A fitted model's guesses for real and hypothetical materials.

crystal, method, mass density [g/cm³]
non-crystalline Ge0.4Se0.38Sb0.22, an ML model of a learned potential, 5.0
non-crystalline S0.43As0.3Ge0.27, an ML model of a learned potential, 3.5
non-crystalline Sr0.41Ta0.36Si0.23O1.77, an ML model of a learned potential, 5.3
non-crystalline Ge0.97Ta0.03Ox, an ML model of a learned potential, 3.3
non-crystalline La0.44Si0.32Y0.24O1.66, an ML model of a learned potential, 5.0
non-crystalline Se0.35Ge0.3Te0.2Ga0.15, an ML model of a learned potential, 4.9
non-crystalline S0.38Si0.36Ga0.19Se0.07, an ML model of a learned potential, 2.9
non-crystalline Si0.68La0.25Al0.07O1.84, an ML model of a learned potential, 3.3
non-crystalline Se0.45S0.32Si0.23, an ML model of a learned potential, 2.7
non-crystalline silicon lanthanum oxynitride (Si0.65La0.35O1.327N0.332), an ML model of a learned potential, 4.1
non-crystalline lanthanum germanium oxynitride (La0.67Ge0.33O1.052N0.409), an ML model of a learned potential, 5.6
non-crystalline Si0.68Y0.18Al0.14O1.84, an ML model of a learned potential, 2.8
amorphous Sc60Si40 oxynitride with 14% N, an ML model of a learned potential, 3.3
non-crystalline Te0.63Ge0.16Se0.11S0.1, an ML model of a learned potential, 5.0
non-crystalline S0.5Se0.28Si0.22, an ML model of a learned potential, 2.3
non-crystalline silicon aluminum titanium oxynitride (Si0.39Al0.31Ti0.3O1.483N0.241), an ML model of a learned potential, 3.0